# ML estimates for known or invented materials (not first-principles results)

With ML-r2SCAN+rVV10 with HSE06 band edges, we obtain for F_Se in Bi2GeSe4 in Fd-3m, #227 (remark: further charges may be stable) a trap depth Ec − Et (+/0) of 0.00 eV.
With ML-HSE06, we obtain for Ge_Cd in CdZnSi2P4 in I-4, #82 (remark: further charges may be stable) a trap depth Ec − Et (+/0) of 0.69 eV.
Calculations on Li_i in Y2S3 in Fddd, #70 with ML-HSE06 (remark: further charges may be stable) yield a trap depth Ec − Et (+/0) of 0.01 eV.
With ML-r2SCAN with HSE06 band edges, we obtain for Li_Sr in SrCa2O3 in P-3m1, #164 (remark: further charges may be stable) a trap depth Ec − Et (+/0) of 4.64 eV.